formula & space group & method & result \\
\hline
PdTi32N28 & R3 & ML-r²SCAN & magnetization M 0.000 μB per atom \\
AuCs$_2$F$_4$ & Cmce & ML-HSE & double refraction 0.044 \\
CsNaSnTe$_3$ & P$\bar{1}$ & ML-r2SCAN+rVV10 & spin-orbit-corrected cohesive energy E$_{coh}$ 2.73 eV per atom \\
PtTe$_4$Ti$_6$ & Cmcm & ML-r²SCAN & density of states at the Fermi level 0.634 per eV per atom \\
CoF$_6$SnSr & P$\bar{3}$1c & ML-r2SCAN+U shifted to the HSE06 gap & reciprocal dispersive power 39.7 \\
Cl$_6$KLiPb$_2$ & R3 & ML-r2SCAN+rVV10 & c-axis hole effective mass 1.45 m_e \\
ZrB4 & Pnnm & ML-r²SCAN & C$_{44}$ 156.8 GPa \\
Lu$_3$Na$_3$O$_8$ & P$\bar{3}$m1 & ML-r2SCAN+U & in-plane electron effective mass m*$_{ab}$ 0.81 m_e \\